{"compound": "Pu7Ni3", "space_group": "P6_3mc", "method": "ML-r²SCAN", "imaginary part of the interband dielectric function at 3 eV": 16.2}